At the ML-r2SCAN+U level, BiCo4Au3O12 (Im-3) shows a hole effective mass of 3.9 m_e.

According to ML-r²SCAN, strontium nickel arsenide (SrNiAs) (Cm, No. 8) has an intrinsic resistivity at 300 K of 64 μΩ cm.

At the ML-HSE06+SOC level, the junction between In0.125Ga0.875Sb and InAs (substrate: InP(001)) (remark: this method failed a lab check) shows a band offset VBM(first layer) − VBM(second layer) of 0.77 eV.

At the ML-r²SCAN level, the (121) surface plane of titanium zirconium carbide (TiZrC) (Imma, No. 74) shows a workfunction of 3.59 eV.

At the ML-HSE06, on the structure from r2SCAN level, calcium manganese oxide (CaMnO2) (P3, No. 143) shows an ε∞ of 3.65.

According to ML-r²SCAN, amorphous SiO2/HfO2 with an oxide layer of 75% Dy and 25% Mo (remark: a learned potential made the glass; this method failed a lab check; the HfO2 is largely crystalline) has a Vth change of -0.290 V.

At the ML-r2SCAN+rVV10 level, W(110) (Im-3m) covered by Al(110) (Fm-3m), fit 2 (remark: this method failed a lab check) shows a separation work of 4.03 J m-2.

According to ML-r2SCAN+rVV10 with HSE06 band edges, the Ta2AlC(0001) (P63/mmc)/K2Te(111) (Fm-3m) interface (remark: this method failed a lab check) has an n-type Schottky barrier height of 0.13 eV.

At the ML-BEEF-vdW, on RPBE's structures level, the MgAg2SiTe4(001) surface (I-42m, No. 121) shows an O adsorption energy (BEEF-vdW) of 0.86 eV.

At the ML-HSE06+SOC level, the junction between In0.8125Al0.1875As0.1875Sb0.8125 and In0.625Al0.1875Ga0.1875As0.75Sb0.25 (substrate: In0.3125Ga0.6875Sb(001)) (remark: this method failed a lab check) shows a band offset VBM(first layer) − VBM(second layer) of 0.25 eV.

At the ML-r2SCAN+rVV10 with HSE06 band edges level, Fm-3m Be2C(111) on P21/c La2SiO5(010) shows a band offset VBM(film) − VBM(substrate) of 4.02 eV.

According to ML-r2SCAN+rVV10, Fm-3m CoSi2(111) on P-3m1 BaMg2Bi2(0001) (remark: this method failed a lab check) has a separation work of 1.21 J m-2.